Estimated by a model fitted to DFT

| Formula | Case | Theory | Remark | Result |
|---|---|---|---|---|
| 2H-WSe$_2$ | substitutional Zn on the W site adjacent to the N interstitial (Zn$_{W}$–N$_{i}$) | ML-predicted HSE | shallow levels aren't counted | charge-state transition level (1-/2-) under the CBM 0.4 eV |
| CuAu-I ordered GaInAs$_2$ | substitutional Cl on the As site adjacent to substitutional Si on the In site (Cl$_{As}$–Si$_{In}$), an ordered alloy | estimated HSE | shallow levels aren't counted | charge-state transition level (3+/2+) under the CBM 0.5 eV |